Neither calculated nor measured, every value below is a machine-learned model's estimate of what the named method would find. Some random noise has been added.

For S substituting for Se next to one C atom in place of a host Se atom in zinc-blende ZnSe, ML-estimated HSE06 gives the binding energy (energy released when two neutral defects form a neutral pair) as 0.4 eV.
Based on ML-estimated HSE06, the defect binding energy (pair and separate parts all uncharged, positive means bound) for one Au atom in an interstitial position next to an extra Zn atom between lattice sites in Si2N2O is estimated at 3.1 eV.
System: Pd occupying one Al site in the first coordination shell of a single N atom replacing O in α-Al2O3; functional: ML-estimated HSE06; neutral binding energy (referenced to the two isolated neutral defects, positive if pairing is favoured): 1.93 eV.
Density functional theory with ML-estimated HSE06 puts the neutral binding energy (referenced to the two isolated neutral defects, positive if pairing is favoured) for one Na atom adsorbed on the sheet and one P atom in place of a host Mo atom on neighbouring sites in monolayer MoTe2 at 1.2 eV.
Note that the ML-estimated HSE06 binding energy (cost of moving the two defects far apart, all species neutral) for a pair of adjacent defects in MgO (Fm-3m) comprising interstitial Mn and a single Al atom replacing Mg is 2.3 eV.
For a system consisting of the nearest-neighbour pair of P at a site normally held by Al and the S_As substitutional defect in zinc-blende AlAs (remark: all defects neutral), the ML-estimated HSE06 defect-pair binding energy is 0.9 eV.
The ML-estimated HSE06 defect-pair binding energy (all species neutral, positive for attraction) for a defect pair in zinc-blende GaSb with a vacancy left by a missing Sb atom next to substitutional Pd on the Ga site is about 1.6 eV.
Turning to HfO2 (Pca21) in which a vacancy on the O sublattice has captured Pd at an interstitial site (remark: all defects neutral), the ML-estimated HSE06 defect-defect binding energy amounts to 3.27 eV.
ML-estimated HSE06 | the 1NN complex of a single Mo interstitial with substitutional Cr on the Ga site in Ga2O3 | binding energy (neutral pair relative to its separate neutral parts, positive if bound) | 1.5 eV
In the ML-estimated HSE06 description of a pair of adjacent defects in InP (F-43m) comprising one Zr atom in an interstitial position and the vanadium-on-In substitution, the neutral binding energy (referenced to the two isolated neutral defects, positive if pairing is favoured) is 1.5 eV.
For reference, the ML-estimated HSE06 pair stabilization energy (energy saved by combining two neutral defects into a neutral complex) for a defect pair in InGaAs2 with the Br-on-As substitution next to the C-on-Ga substitution is 1.1 eV.
ML-estimated HSE06 neutral binding energy (referenced to the two isolated neutral defects, positive if pairing is favoured) for the Ta_i defect and Pt substituting for Si side by side in 4H-SiC: about 4.9 eV.
With the ML-estimated HSE06 functional, the neutral binding energy (referenced to the two isolated neutral defects, positive if pairing is favoured) for the Ta_Al substitutional defect adjacent to the Br_As substitutional defect in AlAs works out to 0.7 eV.
For the Sc interstitial next to an extra Hf atom between lattice sites in cuprite Cu2O, we find the ML-estimated HSE06 pair dissociation energy (energy needed to split the neutral pair into isolated neutral defects) to be about 1.72 eV.
Property: pair binding energy (neutral charge states, negative if unbound); system: Ta at an interstitial site paired with Br at a site normally held by O at nearest-neighbour distance in monoclinic HfO2; ML-estimated HSE06 value: about -0.58 eV.
According to ML-estimated HSE06, the pair binding energy (energy of the isolated neutral defects minus that of the neutral pair) for zinc-blende BAs with a single Au interstitial sitting right next to the Cl-on-As substitution equals 2.67 eV.
